Surrogate-model predictions (not simulated directly):

BL Ta3IrSe8 was studied in ML-r2SCAN+rVV10 (remark: this method failed a lab check), where its work of separation equals 0.342 J/m².

amorphous AlLuO3 on InGaAs2 was studied in ML-r2SCAN with hybrid band edges (remark: a learned potential made the glass; this method failed a lab check), where its electron barrier equals 2.93 eV.

Within ML-RPBE, the (010) surface of Na2GeS3 (Cc) is found to have an adsorption energy of C by RPBE of 4.40 eV.

Within ML-r2SCAN+rVV10, amorphous Si97Zr3 oxide (remark: a learned potential made the glass) is found to have a density of 2.28 g/cm³.

Within ML-r2SCAN with hybrid band edges, amorphous Si0.6Sc0.4O1.8 on InP (remark: a learned potential made the glass; this method failed a lab check) is found to have an electron barrier of 3.67 eV.

Y2Pt4AgGe3 (P-4m2, No. 115) was studied in ML-DFT (r2SCAN), where its estimated band gap equals 0.00 eV.

A neutral Te vacancy defect in Tl2Sb3Te6 (C2/m, No. 12) (Te-rich) was studied in ML-r2SCAN+rVV10, where its defect formation energy equals 0.78 eV.

H at an interstitial site in Ag2SnTe2S (Cmc2_1, No. 36) (in the growth that favours it most) was studied in ML-r2SCAN+rVV10 with HSE06 band edges (remark: further charges may be stable), where its formation energy with Fermi level in mid gap equals 1.26 eV.

the NiTe2–single-layer PdSe2 interface was studied in ML-r2SCAN+rVV10 with HSE06 band edges (remark: this method failed a lab check), where its electron barrier equals 0.92 eV.

Interstitial H in Ba3Al2N4 (Pnna) was studied in an ML model of the study of a defect (r2SCAN+rVV10, against HSE06's band edges) (remark: further charges may be stable), where its defect's formation energy in mid-gap, under the growth that favours it equals 0.48 eV.

Within ML-r2SCAN+rVV10, CaIn4Se7 (C2, No. 5) (at 300 K) is found to have an isotopically pure lattice thermal conductivity of 1.05 W/(m K).

ThCo2Pd3 (10-11) (R-3m, No. 166) was studied in ML-DFT (r2SCAN), where its adsorption energy of CH3 by r2SCAN equals 0.24 eV.